Estimates only: a machine-learned model predicted what each named method would give, and no value below is a calculation or measurement. Some random noise has been added.

The estimated HSE06 functional places the attachment energy (one extra neutral interstitial joining a neutral cluster, positive if bound) for diamond cubic Si (Fd-3m) containing interstitial aluminum attached to a vacancy decorated with four Bi on adjacent substitutional sites at 1.3 eV.
Note on Br on Si's site next to Cu on Si's site in diamond cubic Si (Fd-3m): E_b (energy cost of separating the pair) for neutral defects with estimated HSE06 is 2.1 eV.
Estimated HSE06 puts the E_bind for neutral pair from neutral constituents (positive means attraction) for the (Br_Si–Mg_Ge) defect complex in zinc-blende SiGe (ordered arrangement of the alloy atoms) at 2.87 eV.
Question: For a vacancy whose nearest neighbours include two As and two Bi in diamond-cubic Ge, what is the total association energy (energy released when the vacancy and all dopants come together, all species neutral) in estimated HSE06? Answer: 6.4 eV.
For the S_{i}–La_{Ge} center in zinc-blende Si0.5Ge0.5 (long-range-ordered alloy), the estimated HSE06 binding energy (positive if they attract) (between neutral defects) is 2.2 eV.
If you need the complex binding energy (neutral defects, energy released on pairing) for a substitutional selenium atom complexed with a sodium interstitial defect in diamond cubic Si (Fd$\bar{3}$m), estimated HSE06 gives 0.5 eV.
The estimated HSE06 number for the total binding energy (fully separated minus clustered, neutral charge states throughout) of the dopant-decorated vacancy In3BV in diamond-cubic Ge (Fd-3m) is 3.0 eV.
Checked the estimated HSE06 binding energy of the added interstitial for interstitial aluminum added to a complex of one vacancy and one Be on adjoining lattice sites in Si-I (remark: all defects neutral) and got 5.1 eV.
Estimated HSE06 | substitutional arsenic on the germanium site neighboring chromium in an interstitial position in zinc-blende SiGe (an ordered alloy) | binding energy (positive if they attract) (between neutral defects) | 0.2 eV
The estimated HSE06 binding energy for neutral defects (isolated defects minus complex) for Sr on a lattice site paired with Cr at an interstitial site (Sr_Si–Cr_i) in Si (silicon) is about 2.9 eV.
Checked the estimated HSE06 pair binding energy (neutral defects, energy released on pairing) for interstitial Co next to interstitial Nb in diamond-cubic Ge (Fd-3m) and got 1.5 eV.
Within the estimated HSE06 approximation, the complex binding energy (neutral pair from neutral constituents, positive means attraction) for interstitial B next to interstitial C in zinc-blende SiGe (F-43m, an ordered alloy) takes the value about 2.4 eV.
The estimated HSE06 complex binding energy for neutral pair from neutral constituents (energy cost of separating the pair) for the Sc-B pair (Sc(Si)–B(Si)) in Si-I is 0.94 eV.
The estimated HSE06 binding energy Eb (isolated defects minus complex) for neutral defects for an interstitial C atom adjacent to an interstitial Pt atom in zinc-blende Si0.5Ge0.5 (long-range-ordered alloy) is 1.6 eV.
Based on estimated HSE06, the total binding energy (energy released on assembling the neutral cluster from isolated neutral defects) for the Ga3BV cluster in diamond cubic Si is estimated at about 4.5 eV.
The entry for a pair made of the Al interstitial and the Ag interstitial in diamond-cubic germanium records the estimated HSE06 E_bind for neutral defects (energy released on pairing) as about 0.9 eV.
We consider Ge on Si's site next to interstitial Ni in diamond cubic Si (Fd-3m), for which the estimated HSE06 binding energy of the complex (neutral defects, energy cost of separating the pair) is about 0.14 eV.
